{"compound": "YNbCo2Sb2", "space_group": "P-4m2", "system": "at 300 K", "method": "ML-r2SCAN+rVV10", "lattice thermal conductivity without isotope scattering [W/(m·K)]": 12.5}
{"compound": "Ge₂₃S₂₆Se₅₁ glass", "method": "ML-r2SCAN+D3", "remark": "a learned potential made the glass", "formation energy [eV per atom]": -0.13}
{"compound": "titanium manganese nitride (Ti₄MnN₂)", "space_group": "#63", "method": "ML-r²SCAN", "predicted energy band gap [eV]": 0.00}
{"compound": "manganese silicide (MnSi₂)", "space_group": "#12", "system": "(001) facet", "method": "ML-RPBE", "E_surf [J/m^2]": 1.54}
{"compound": "AgTaO₃/BaGe₀.₇₅Sn₀.₂₅O₃ on a (001) SrTiO₃ substrate", "method": "an ML model of a dielectric-dependent hybrid + SOC", "remark": "this method failed a lab check", "Ec(second layer) - Ec(first layer) [eV]": -2.09}
{"compound": "(101) intermetallic RhAl surface", "space_group": "#52", "method": "ML-RPBE", "RPBE adsorption energy of H [eV]": -0.22}
{"compound": "Fm3̄m ZrC(100)/F4̄3m ZnS(111)A Schottky contact, fit 3", "method": "ML-r2SCAN+rVV10 with HSE06 band edges", "remark": "this method failed a lab check", "barrier height ΦBn [eV]": 2.03}
{"compound": "La₂O₃-Nb₂O₅-TiO₂-Ta₂O₅ glass (18.2 mol% TiO₂, 10 mol% Nb₂O₅ and 6.4 mol% Ta₂O₅, balance La₂O₃)", "method": "ML-r2SCAN+rVV10", "remark": "a learned potential made the glass", "material density [g/cm3]": 6.11}
{"compound": "Sb₁₆Sr₂₂Te₆₂ glass", "method": "ML-r2SCAN+rVV10", "remark": "a learned potential made the glass", "formation energy [eV per atom]": -0.51}
{"compound": "ZrAcSbO₆", "space_group": "#3", "method": "ML-r2SCANh", "static dielectric constant ε0": 14.6}
{"compound": "Cr₄Se₃S₃", "space_group": "#4", "method": "ML-PBEsol+U", "optical dielectric constant": 15.3}
{"compound": "SnO₂-Ta₂O₅-In₂O₃ glass (13.1 mol% Ta₂O₅ and 11.9 mol% In₂O₃, balance SnO₂)", "method": "ML-r2SCAN+rVV10", "remark": "a learned potential made the glass", "material density [g/cm3]": 7.00}
{"compound": "Bi(0001) on ZrSiO4(100) (zircon structure)", "method": "ML-r2SCAN+rVV10 with HSE06 band edges", "barrier height ΦBn [eV]": 1.91}
{"compound": "(001) intermetallic V₅Au₄ surface", "space_group": "#139", "method": "ML-r²SCAN", "WF [eV]": 4.43}
{"compound": "SnHgAg₂SSe₃", "space_group": "#1", "method": "ML-HSE", "predicted energy band gap [eV]": 0.85}
{"compound": "intermetallic Ni₂RuIr₂", "space_group": "#12", "method": "ML-r²SCAN", "Drude plasma energy ħΩ_p [eV]": 4.66}
{"compound": "LaBiO3", "space_group": "Pm-3m", "method": "ML-r2SCAN+U", "hole effective mass [m₀]": 0.90}
{"compound": "Sr3SnSe3S", "space_group": "R3m", "system": "N on S's site, in the growth that favours it most", "method": "ML-r2SCAN with HSE06 band edges", "remark": "further charges may be stable", "defect formation energy at mid-gap [eV]": 2.09}
{"compound": "potassium jarosite (KFe₃S₂O₁₄H₆)", "method": "ML-r2SCAN, with HSE06's ε∞", "static dielectric constant ε0": 8.6}
{"compound": "Zr2Ag on ZnTe(001)", "method": "ML-r2SCAN with HSE06 band edges", "remark": "this method failed a lab check", "barrier height ΦBn [eV]": 1.01}
{"compound": "In(101) on MgAl2O4(001) (spinel structure)", "method": "ML-r2SCAN+rVV10 with HSE06 band edges", "barrier height ΦBn [eV]": 2.96}
{"compound": "SnZn4", "space_group": "P-3", "system": "(0001) surface", "method": "ML-r²SCAN", "E_surf [J/m^2]": 0.39}
{"compound": "chromium hafnium oxide (Cr₂HfO₈)", "space_group": "#31", "method": "ML-r²SCAN", "hole effective mass [m₀]": 6.5}
{"compound": "Si₀.₆₃Mg₀.₂₃Sc₀.₁₄OxNy glass (N/(N+O) = 0.14)", "method": "ML-r²SCAN", "remark": "a learned potential made the glass", "formation energy [eV per atom]": -2.73}